- Ta3Be on amorphous Al2O3: ML-r²SCAN (remark: a learned potential made the glass; this method failed a lab check) EWF 3.89 eV
- a-ZrO2 covered by Ta3Tl: ML-r²SCAN (remark: a learned potential made the glass; this method failed a lab check) EWF 3.98 eV
- a-HfO2 covered by Ta3Ti: ML-r²SCAN (remark: a learned potential made the glass; this method failed a lab check) EWF 3.67 eV
- CdRh on amorphous Al2O3 with 2 O/nm² between them: ML-r²SCAN (remark: a learned potential made the glass; this method failed a lab check) EWF 4.78 eV